Machine-learning estimates, not calculations

Compound & Functional & Remark & W_sep [J m-2] \\
\hline
cubic ZrB12(111)/C15 YRh2(111) & estimated r2SCAN+rVV10 & - & 5.56 \\
hexagonal ZrB2(10-11)/cubic SiC2N4(100) & estimated r2SCAN+rVV10 & this method failed a lab check: work of separation & 1.95 \\
bcc V(111)/rock-salt MgO(100) & estimated r2SCAN+rVV10 & this method failed a lab check: work of separation & 1.62 \\
orthorhombic BaAg2(011)/rutile RuO2(110) & estimated r2SCAN+rVV10 & - & 1.97 \\
Fm-3m AcH2(110) on Pm-3m HoRh(110) & estimated r2SCAN+rVV10 & - & 1.7 \\
P-6m2 ZrTe(10-10) on R-3m RbLuO2(10-14) & estimated r2SCAN+rVV10 & this method failed a lab check: work of separation & 0.42 \\
tetragonal NbP(001)/CsCl-type NdCd(110) & estimated r2SCAN+rVV10 & - & 2.99 \\
hexagonal Ho(0001)/cubic VN(100) & estimated r2SCAN+rVV10 & - & 2.9 \\
1T-PdTe2(0001)/monoclinic ZrTe3(001) & estimated r2SCAN+rVV10 & - & 0.36 \\
Pnma YScO3(110) on R-3 La4Ti3O12(01-12) & estimated r2SCAN+rVV10 & - & 2.3 \\
Pm-3m CoGa(110) on P63/mmc InGaO3(11-20) & estimated r2SCAN+rVV10 & this method failed a lab check: work of separation & 1.57 \\
C49 ZrSi2(010)/tetragonal Hf2Si(101) & estimated r2SCAN+rVV10 & - & 3.61 \\
P42/mnm MoO2(101) on P-3m1 SrMg2Sb2(0001) & estimated r2SCAN+rVV10 & this method failed a lab check: work of separation & 1.34 \\
rhombohedral CaSnF6(01-12)/tetragonal Na2HgO2(001) & estimated r2SCAN+rVV10 & - & 0.29 \\
Sr(001) on Nb2C(01−12) (anti-CdI2 structure) & estimated r2SCAN+rVV10 & this method has passed no lab check, and failed one on pairs that react & 1.48 \\
rhombohedral InF3(10-14)/orthorhombic K2S3(100) & estimated r2SCAN+rVV10 & - & 1.34 \\